{"compound": "In0.375Ga0.625P/AlAs0.9375P0.0625 on GaAs(001)", "method": "ML-HSE06 + SOC", "remark": "this method failed a lab check", "conduction band discontinuity ΔE_c (positive if higher in AlAs₀.₉₃₇₅P₀.₀₆₂₅) [eV]": -0.1}
{"compound": "(110) Fe₂₇TeSe₂₆ surface", "space_group": "F4̄3m, cubic", "method": "ML-r²SCAN", "work function φ [eV]": 5.0}
{"compound": "a-Te-Ge-Si-Se (36 at.% Ge, 10 at.% Si and 8 at.% Se, balance Te)", "method": "ML-HSE06", "remark": "a learned potential made the glass", "predicted E_g excluding tail states [eV]": 1.4}
{"compound": "Si(110) [Fd3̄m] on top of Na₃OCl(110) [Pm3̄m]", "method": "ML-r²SCAN+rVV10 with HSE06 band edges", "valence band discontinuity ΔE_v (positive if higher in Si) [eV]": 1.1}
{"compound": "AuSb", "space_group": "Cmcm, orthorhombic", "method": "ML-r²SCAN+rVV10", "shear modulus μ [GPa]": 20}
{"compound": "LaAl6Ge2", "space_group": "P4/mmm", "method": "ML-PBEsol", "predicted band gap [eV]": 0.0}
{"compound": "Ta", "space_group": "P6₃/mmc, hexagonal", "system": "single nickel impurity atom", "method": "ML-r²SCAN", "solution energy E_sol (elemental solute reference) [eV]": 0.1}
{"compound": "Ga₂InSb₃", "space_group": "Cc, monoclinic", "system": "Se_Sb, in the growth that favours it most", "method": "ML-r²SCAN+rVV10 with HSE06 band edges", "remark": "further charges may be stable", "defect formation energy with E_F halfway between the VBM and CBM [eV]": 0.7}
{"compound": "MoRu₂TaHfLaS₁₀", "space_group": "P2₁/m, monoclinic", "method": "ML-HSE06", "predicted band gap [eV]": 1.1}
{"compound": "AlTlNa₂S₄", "space_group": "I4̄, tetragonal", "method": "ML-r²SCAN", "valence-band hole effective mass [m_e]": 1.6}
{"compound": "ZrGe₂(001) [Cmcm]/ThO₂(111) [Fm3̄m] stack", "method": "ML-r²SCAN+rVV10 with HSE06 band edges", "remark": "this method failed a lab check", "Schottky barrier Φ_n [eV]": 2.3}
{"compound": "RbSrSi₁₂Pd₈", "space_group": "C2/c, monoclinic", "method": "ML-HSE06", "predicted band gap [eV]": 0.0}
{"compound": "diamond(111) contacted by Sc₃Si₅", "method": "ML-r²SCAN", "interface energy [J/m2]": 2.7}
{"compound": "AuAlSe2", "space_group": "I-42m", "method": "ML-r²SCAN and r²SCAN+rVV10", "ε_inf": 6.2}
{"compound": "Ir₂MoV", "space_group": "P4/mmm, tetragonal", "method": "ML-r²SCAN, quasi-harmonic to first order", "average linear CTE at room temperature (r2SCAN) [ppm/°C]": 7}
{"compound": "MgTe(101̄0) [P6₃mc] on top of MgV₂O₆(001) [C2/m]", "method": "ML-r²SCAN+rVV10 with HSE06 band edges", "valence band discontinuity ΔE_v (positive if higher in MgTe) [eV]": 2.8}